Predictions of a model fitted to DFT (not calculations)

Within ML-r2SCAN, CaMgAu4 (space group F-43m) is found to have a lowest volume plasmon energy E_p of 9.3 eV.
Within ML-r2SCAN, Fe₃Mo₁₀Pt₁₂Rh (space group P4₂/mmc, No. 131) is found to have a mean-field ordering temperature of 603 K.